La$_4$Sc$_2$Si$_4$Ag [Pmm2, #25]
functional: ML-r2SCAN
r2SCAN plasma frequency: 1.73 eV

V$_6$Zn$_2$Pd$_2$Pt$_5$Rh [Cmmm, #65]
functional: ML-r2SCAN
plasma energy: 2.98 eV

Zr$_3$Co [Pnma, #62]
functional: ML-r2SCAN
plasma energy: 2.02 eV

LaY$_5$Al$_6$Cu$_6$ [Pmmm, #47]
functional: ML-r2SCAN
plasma energy: 3.15 eV

ZrPdP [Pnma, #62]
functional: ML-r2SCAN
plasma energy: 2.59 eV

Mn3GaS [Pbca]
functional: ML-r2SCAN+rVV10
plasma energy: 1.73 eV

La$_2$IrPdAl$_2$ [I4/mmm, #139]
functional: ML-r2SCAN
plasma energy: 3.59 eV

Dy$_4$Si$_4$Sn$_3$Ru$_8$C [R3m, #160]
functional: ML-r2SCAN
plasma energy: 1.74 eV

ReRhPt2 [Amm2]
functional: ML-r2SCAN
plasma energy: 4.50 eV

Na3MnAs2 [Ibam]
functional: ML-r2SCAN
plasma energy: 1.44 eV

Pt2In2Ga [Immm]
functional: ML-r2SCAN
plasma energy: 6.63 eV

Ca$_2$CuPd$_2$ [C2/c, #15]
functional: ML-r2SCAN
plasma energy: 3.93 eV

Y$_3$FeAl$_3$Ge$_2$ [P$\bar{6}$2m, #189]
functional: ML-r2SCAN
plasma energy: 0.92 eV

Mg$_3$In$_3$SiAg$_4$Au [P$\bar{3}$m1, #164]
functional: ML-r2SCAN
plasma energy: 6.17 eV

Y$_6$Al$_3$Zn$_4$Ge$_2$Pt$_{30}$ [P2$_1$/m, #11]
functional: ML-r2SCAN
plasma energy: 2.63 eV

Mn$_2$Ni$_3$Cu [P4/mmm, #123]
functional: ML-r2SCAN
plasma energy: 5.25 eV

V$_3$Cr$_3$Ru$_8$N$_8$ [R$\bar{3}$, #148]
functional: ML-r2SCAN
plasma energy: 2.77 eV

Sr$_3$Ni$_7$In$_2$ [R$\bar{3}$m, #166]
functional: ML-r2SCAN
plasma energy: 2.66 eV

LaZnGa$_2$Fe$_2$ [P$\bar{6}$m2, #187]
functional: ML-r2SCAN
plasma energy: 2.84 eV

Sr$_8$Sc$_4$Sn$_3$Se$_3$S$_6$ [I4/mmm, #139]
functional: ML-r2SCAN+rVV10
plasma energy: 2.15 eV

Ni2PtSn [P63/mmc]
functional: ML-r2SCAN
plasma energy: 4.78 eV

CeIn$_3$Fe$_4$Re$_2$Rh$_4$ [Pmmn, #59]
functional: ML-r2SCAN
plasma energy: 2.23 eV

Tc$_5$Si [P3m1, #156]
functional: ML-r2SCAN
plasma energy: 4.81 eV

Bi2Mn2In3 [C2/m]
functional: ML-r2SCAN
plasma energy: 3.40 eV